| formula | space group | method | net spin moment [μ_B/atom] |
|---|---|---|---|
| ScTa2O6 | Cmmm | ML-r2SCANh | 0.001 |
| Zr2TiCo2SiAg | P-62m | ML-r2SCAN meta-GGA | 0.001 |
| NiPt2Sn3 | P63/mmc | ML-r2SCAN meta-GGA | 0.000 |
| LiAl2PSe2 | Pnnm | ML-r2SCAN meta-GGA | 0.000 |